gallium(II) sulfide (space group No. 187), substitutional nitrogen on the sulfur site / ML-r2SCAN+rVV10 with HSE06 band edges (remark: further charges may be stable) / trap level Et − Ev (0/-1): 0.6 eV
amorphous Si92H8 at 2.735 g/cm³ / ML-r2SCAN+rVV10 (remark: a learned potential made the glass) / modulus of elasticity in tension: 142 GPa